Within ML-r²SCAN+rVV10 with HSE06 band edges, Al on Zn's site in MgZnSn2As4 (I-4) (remark: further charges may be stable) is found to have a transition level ε(+/0) measured from the VBM of 0.98 eV.
Zn-site vanadium in Zn4CdTe4S (Imm2) was studied in ML-HSE06 (remark: further charges may be stable), where its transition level ε(+/0) measured from the VBM equals 0.71 eV.
Within ML-DD-RSH-CAM, the Cr self-interstitial (Cr_i) in Cr3VTa2Ca9N17 (P213) (remark: further charges may be stable) is found to have a transition level ε(+/0) measured from the VBM of 2.31 eV.
Within ML-HSE06, Ga-site Si (Si_Ga) in GaAgSe2 (I-42d) (remark: further charges may be stable) is found to have a transition level ε(+/0) measured from the VBM of 1.43 eV.
The F self-interstitial (F_i) in Mg4RaBa3F16 (Aea2) was studied in ML-r²SCAN with HSE06 band edges (remark: further charges may be stable), where its transition level ε(+/0) measured from the VBM equals 0.94 eV.
Li on the Mg site (Li_Mg) in InMg2LiS4 (I-42m) was studied in ML-DD-RSH-CAM (remark: further charges may be stable), where its transition level ε(+/0) measured from the VBM equals 0.98 eV.
Se-site N (N_Se) in Nb2Se9 (P-1) was studied in ML-HSE06 (remark: further charges may be stable), where its transition level ε(+/0) measured from the VBM equals 0.35 eV.
Within ML-DD-RSH-CAM, a H interstitial defect (H_i) in TbN3O9 (P21/c) (remark: further charges may be stable; 4f levels left out) is found to have a transition level ε(+/0) measured from the VBM of 4.48 eV.
Na-site Pm (Pm_Na) in Na2Se (Fm-3m) was studied in ML-DD-RSH-CAM (remark: further charges may be stable; 4f levels left out), where its transition level ε(+/0) measured from the VBM equals 4.07 eV.
Interstitial H in ZnTe (P42/mnm) was studied in ML-r²SCAN with HSE06 band edges (remark: further charges may be stable), where its transition level ε(+/0) measured from the VBM equals 0.92 eV.
Within ML-r²SCAN with HSE06 band edges, a vacancy on the O sublattice (V_O) in Cs3Tm3GeW6O26 (P21) (remark: further charges may be stable; 4f levels left out) is found to have a transition level ε(+/0) measured from the VBM of 4.00 eV.
Zr on La's site in SrLaAgSe2S (Cmcm) was studied in ML-HSE06 (remark: further charges may be stable), where its transition level ε(+/0) measured from the VBM equals 1.85 eV.
Within ML-r²SCAN with HSE06 band edges, Ta-site Fe (Fe_Ta) in TaSrF7 (P21/m) (remark: further charges may be stable) is found to have a transition level ε(+/0) measured from the VBM of 1.27 eV.
Si-site As (As_Si) in PdSiO4 (C2/m) was studied in ML-HSE06 (remark: further charges may be stable), where its transition level ε(+/0) measured from the VBM equals 2.16 eV.
A vacancy on the O sublattice (V_O) in AlCa2BaO4F (I4/mcm) was studied in ML-HSE06 (remark: further charges may be stable), where its transition level ε(+/0) measured from the VBM equals 3.44 eV.
S-site F (F_S) in DyRbS2 (R-3m) was studied in ML-HSE06 (remark: further charges may be stable; 4f levels left out), where its transition level ε(+/0) measured from the VBM equals 3.19 eV.
A vacancy on the Al sublattice (V_Al) in Al31ZnAs31Po (Cm) was studied in ML-r²SCAN with HSE06 band edges (remark: further charges may be stable), where its transition level ε(+/0) measured from the VBM equals 0.36 eV.
Zn-site Al (Al_Zn) in ZnGeAs2 (I-42d) was studied in ML-r²SCAN with HSE06 band edges (remark: further charges may be stable), where its transition level ε(+/0) measured from the VBM equals 1.07 eV.
The Sc self-interstitial (Sc_i) in MoScN3 (P21/m) was studied in ML-r²SCAN with HSE06 band edges (remark: further charges may be stable), where its transition level ε(+/0) measured from the VBM equals 2.07 eV.
Li-site Ni (Ni_Li) in Nb3LiO8 (Cmcm) was studied in ML-r²SCAN with HSE06 band edges (remark: further charges may be stable), where its transition level ε(+/0) measured from the VBM equals 3.57 eV.
Zr-site Nb (Nb_Zr) in ZrO2 (Pbcn) was studied in ML-HSE06 (remark: further charges may be stable), where its transition level ε(+/0) measured from the VBM equals 3.98 eV.
Within ML-r²SCAN with HSE06 band edges, Ge-site Sb (Sb_Ge) in MgAg2GeS4 (I-4) (remark: further charges may be stable) is found to have a transition level ε(+/0) measured from the VBM of 1.42 eV.
Within ML-DD-RSH-CAM, interstitial N in Y8Sc18GaN27 (P3m1) (remark: further charges may be stable) is found to have a transition level ε(+/0) measured from the VBM of 0.69 eV.
A vacancy on the Se sublattice (V_Se) in Ge2P2Se5 (P-3m1) was studied in ML-DD-RSH-CAM (remark: further charges may be stable), where its transition level ε(+/0) measured from the VBM equals 0.31 eV.
Within ML-r²SCAN with HSE06 band edges, V on Zn's site in ZnSiP2 (I-42d) (remark: further charges may be stable) is found to have a transition level ε(+/0) measured from the VBM of 1.00 eV.
As-site Se (Se_As) in SnMgAsP (I212121) was studied in ML-HSE06 (remark: further charges may be stable), where its transition level ε(+/0) measured from the VBM equals 1.48 eV.
O-site N (N_O) in Ti9Sc4Y2O27 (P-1) was studied in ML-r²SCAN with HSE06 band edges (remark: further charges may be stable), where its transition level ε(+/0) measured from the VBM equals 1.78 eV.
Within ML-DD-RSH-CAM, a H interstitial defect (H_i) in ReZnN3 (R3c) (remark: further charges may be stable) is found to have a transition level ε(+/0) measured from the VBM of 1.84 eV.
Within ML-HSE06, Cd-site Sc (Sc_Cd) in Cd3Te2Se (Cc) (remark: further charges may be stable) is found to have a transition level ε(+/0) measured from the VBM of 1.50 eV.
Within ML-r²SCAN with HSE06 band edges, K-site Ba (Ba_K) in GaKP2S7 (C2) (remark: further charges may be stable) is found to have a transition level ε(+/0) measured from the VBM of 2.57 eV.
Within ML-r²SCAN with HSE06 band edges, interstitial H in AgCuAl2O4 (P-6m2) (remark: further charges may be stable) is found to have a transition level ε(+/0) measured from the VBM of 1.02 eV.
Within ML-r²SCAN with HSE06 band edges, Pt-site Y (Y_Pt) in In6PtGe2O9 (Fm-3m) (remark: further charges may be stable) is found to have a transition level ε(+/0) measured from the VBM of 1.97 eV.